Machine-learning estimates for materials that may not exist:

Within ML-HSE06, AsBeBiO5 (P31) is found to have a predicted band gap of 4.96 eV.

Within ML-r²SCAN, ScPt on SiGe(110) is found to have an interfacial energy γ of 0.46 J/m².

A neutral cobalt-site vacancy in CoGe2Pr (Cmcm) (μ_Co at the Co-rich limit) was studied in ML-r²SCAN, where its E_f equals 0.47 eV.

Within ML-r²SCAN, lithium orthoantimonate (P2/c) is found to have a high-frequency dielectric constant ε∞ (r2SCAN) of 3.26.

KLiSe2Zn (I-4m2) (300 K) was studied in ML-r²SCAN, where its κ_lat without phonon-isotope scattering equals 2.06 W/(m·K).

Within ML-r²SCAN, Si2Ta2U (I4/mmm) is found to have an ωp of 3.01 eV.

Within ML-r²SCAN, a dilute S solute in Mo (Im-3m) is found to have a heat of solution ΔH_sol from the pure element of 1.24 eV.

C16H15BrN2O2 (Cc) was studied in ML-r2SCAN+rVV10, where its K0 equals 12.6 GPa.

BGe6O24Y7 (R3c) was studied in ML-r2SCAN+rVV10 (remark: without LO-TO splitting), where its highest-frequency Γ mode without LO–TO splitting equals 966 1/cm.

Fm-3m Ca(100) on F-43m AlAs(110) was studied in ML-r2SCAN+rVV10 with HSE06 band edges (remark: this method failed a lab check), where its electron Schottky barrier equals 0.62 eV.

CaInSi (P3m1) was studied in ML-r²SCAN, where its predicted band gap equals 0.00 eV.

amorphous Ti48Nb37Si15 oxide was studied in ML-r²SCAN (remark: a learned potential made the glass), where its low-frequency dielectric constant equals 20.9.

C3Cr6La3Si8W (Cm) was studied in ML-r²SCAN, where its K0 equals 129 GPa.

Cu4O10Se3 (P-1) was studied in ML-HSE06, where its predicted band gap equals 3.34 eV.

Within an ML model of the study of adsorption in HSE06 (starting from r2SCAN's structures), an O6TaY3(0001) slab (R-3) is found to have a hybrid-DFT (HSE06) adsorption energy for *H of -0.93 eV.

Within ML-r²SCAN, Ba3Pr3Zn2Si2Ge4 (C2/m) (remark: 4f levels left out) is found to have a predicted band gap of 0.00 eV.